Estimates from a network trained on simulations for materials that may not exist (not simulated directly):

[ML-r2SCAN] Zr8InBN6 (space group Cmc2_1): interband contribution to ε2 at 0.75 eV = 47.5
[ML-r2SCAN] PtTi2Ru3 (space group P4/mmm): interband contribution to ε2 at 0.75 eV = 47.2
[ML-r2SCAN] MgPtGa5 (space group P4/mmm): interband contribution to ε2 at 0.75 eV = 70
[ML-r2SCAN] Y5Ga2Si5 (space group Cm): interband contribution to ε2 at 0.75 eV = 36.4
[ML-r2SCAN] ScAu3Pt12 (space group P4/mmm): interband contribution to ε2 at 0.75 eV = 81
[ML-r2SCAN] TiScCo2Ge2 (space group P-3m1): interband contribution to ε2 at 0.75 eV = 22.6
[ML-r2SCAN] Ta5Nb6Sb (space group Immm): interband contribution to ε2 at 0.75 eV = 70
[ML-r2SCAN] YSc2InGa12Pt9 (space group C2/m): interband contribution to ε2 at 0.75 eV = 50.6
[ML-r2SCAN] Zr6Sn10Ge9Pd15 (space group Imm2): interband contribution to ε2 at 0.75 eV = 35.8
[ML-r2SCAN] Sc2Ir3Ga (space group R-3m): interband contribution to ε2 at 0.75 eV = 53
[ML-r2SCAN] MgIr6Ga5 (space group Cmmm): interband contribution to ε2 at 0.75 eV = 17.2
[ML-r2SCAN] Be2MoAg (space group P4/mmm): interband contribution to ε2 at 0.75 eV = 36.5
[ML-r2SCAN] Pt3Pd2In (space group Cmmm): interband contribution to ε2 at 0.75 eV = 61
[ML-r2SCAN] Eu2PtAu (space group Amm2): interband contribution to ε2 at 0.75 eV = 31.8
[ML-r2SCAN] BaSnGe (space group P6_3/mmc): interband contribution to ε2 at 0.75 eV = 15.0
[ML-r2SCAN] Y2Rh4Ge3In (space group P-4m2): interband contribution to ε2 at 0.75 eV = 47.1